Estimated by a model fitted to DFT

compound	functional	remark	work of separation (WoS) [J m-2]
film of BaMoO$_3$(100) on RbLaSe$_2$(10$\bar{1}$4)	ML-predicted r2SCAN+rVV10	this method failed a lab check: work of separation	1.02
film of TiAl$_3$(101) on TaN(10$\bar{1}$0) [P$\bar{6}$m2]	ML-predicted r2SCAN+rVV10	-	2.72
film of ferroelectric orthorhombic HfO$_2$(210) on SnNb$_2$O$_6$(100)	ML-predicted r2SCAN+rVV10	-	1
film of t-HfO$_2$(100) on PtAs$_2$(110)	ML-predicted r2SCAN+rVV10	-	1.01
P63/mcm Sc5Si3(10-10) on Pm-3m SrHg(100)	ML-predicted r2SCAN+rVV10	-	1.96
film of Nb$_3$B$_4$(001) on CuAl(10$\bar{1}$)	ML-predicted r2SCAN+rVV10	-	3.75
Pm-3m PrHg(110) on Fm-3m NaCl(110)	ML-predicted r2SCAN+rVV10	this method failed a lab check: work of separation	0.79
film of Mo(100) on Rb$_2$PtS$_2$(001)	ML-predicted r2SCAN+rVV10	this method failed a lab check: work of separation	0.43
film of SmRh(100) on KMgF$_3$(100)	ML-predicted r2SCAN+rVV10	this method failed a lab check: work of separation	0.92
P63/mmc Nb2GaC(0001) on P4/mmm CuAu(101)	ML-predicted r2SCAN+rVV10	-	3.87
F-43m BeTe(110) on Fm-3m PbF2(110)	ML-predicted r2SCAN+rVV10	-	1.2
film of BaZnF$_4$(010) on ZnGa$_2$O$_4$(110)	ML-predicted r2SCAN+rVV10	-	0.83